Estimates, from a fitted model

# ML-estimated static dielectric constant; ML-estimated Debye characteristic temperature [K]
BaV2Bi2O9 28.6, 284
MnCl (manganese monochloride) 8.1, 231
NbFe4PW6O27 15.6, 366
monoclinic Cs2Ga2Si3O10 [C2] 6.7, 347
Ni0.94Mg0.06O [R-3m] 11.6, 611
cubic Li2CaZrO4 [Fm-3m] 16.3, 601
Hf0.94Y0.06O1.943 21.3, 464
B2Te3 9.7, 188